Estimated by a model fitted to DFT

crystal & symmetry & system & functional & remark & (0/1-) charge transition level above the VBM [eV] \\
\hline
monoclinic hafnium dioxide & P2$_{1}$/c, monoclinic & Ag–O complex (Ag$_{\mathrm{Hf}}$–O$_{\mathrm{i}}$) & estimated HSE06 & shallow levels aren't counted & 1.22 \\